All values below are estimates from a machine-learned model of what the named method would give, not calculations or measurements. Some random noise has been added.

In the case of a vacancy decorated with three Si on adjacent substitutional sites in diamond-cubic Ge (Fd-3m) (remark: all defects neutral), the cumulative binding energy from ML-estimated HSE is 0.3 eV.
This section concerns the complex formed when the Ni interstitial joins a dopant-vacancy complex of composition BV in diamond cubic Si (Fd-3m) (remark: all defects neutral), whose interstitial trapping energy in ML-estimated HSE is 3.9 eV.
At the ML-estimated HSE level, the E_bind for neutral pair from neutral constituents (positive = bound) for a nearest-neighbor Zr_Si–Cᵢ pair in zinc blende Si₀.₅Ge₀.₅ (atomically ordered alloy) is 1.94 eV.
The ML-estimated r²SCAN prediction for the dopant segregation energy of the B_i defect located at the Si(100)/Co boundary (remark: an idealized interface) is about -4.0 eV.
With exchange and correlation described by ML-estimated r²SCAN, the relaxed separation work for Al(111) bonded to VB(101) with a sheet density of 4.4e14 Cl atoms per cm² in between (remark: not checked against measurements) is 1.0 J m-2.
Checked the ML-estimated r²SCAN minimum segregation energy (interface minus semiconductor interior, at the most favourable site) for the V$_{3}$Pd/Si(111) heterointerface hosting substitutional Al (remark: an idealized interface) and got about -1.48 eV.
For reference, the ML-estimated r²SCAN interfacial segregation energy (energy at the preferred interface site, taking the semiconductor interior as zero) for Co at an interstitial site placed at the Pb (fcc)-on-Si(111) interface (remark: an idealized interface) is -1.4 eV.
[ML-estimated r²SCAN] The segregation energy (minimum dopant energy over interface sites minus its energy within the semiconductor) for Sr on Si(111) with substitutional C on the Si site at the interface (remark: an idealized interface) is -0.18 eV.
As for the dopant-decorated vacancy Zn3SbV in diamond cubic Si (Fd-3m), the total complex binding energy (summed formation energies of the neutral constituents minus that of the neutral cluster) with ML-estimated HSE comes out at 7.09 eV.
The table lists the ML-estimated HSE binding energy (positive if they attract) (between neutral defects) for a S–W defect pair (S_i–W_Si) in zinc-blende Si0.5Ge0.5 (F-43m, No. 216, an ordered alloy) as about 2.2 eV.
